Machine-learning estimates, not calculations

With ML-predicted r²SCAN+rVV10, we obtain for Na (110) in contact with Ti-terminated TiB2 (0001) (aluminium diboride structure) (remark: this method has passed no lab check, and failed one on pairs that react) an ideal work of separation (W_sep) of 1.61 J/m². Calculations on Pnma Ir3Si4(100) on I-42m Cu2ZnGeSe4(001) with ML-predicted r²SCAN+rVV10 (remark: this method failed a lab check: work of separation) yield a separation work of 1.23 J/m². With ML-predicted r²SCAN+rVV10, we obtain for the Ir (100)/La2BiO2 (103) interface a separation work of 2.48 J/m². With ML-predicted r²SCAN+rVV10, we obtain for TiAl (101) in contact with LiGaO2 (100) (β-NaFeO2 structure) (remark: this method failed a lab check: a work of adhesion's change between two substrates) an ideal work of separation (W_sep) of 2.45 J/m². With ML-predicted r²SCAN+rVV10, we obtain for the MgAl2Se4 (0001)/LaOF (001) interface a separation work of 0.28 J/m². With ML-predicted r²SCAN+rVV10, we obtain for the Sc4C3 (100)/BaSnF6 (10-10) interface a separation work of 2.68 J/m². With ML-predicted r²SCAN+rVV10, we obtain for Pm-3m ThTe(110) on Fm-3m RbCl(110) (remark: this method failed a lab check: work of separation) a separation work of 0.52 J/m². Calculations on the Pd3B (110)/LaS (100) interface with ML-predicted r²SCAN+rVV10 yield a separation work of 2.2 J/m².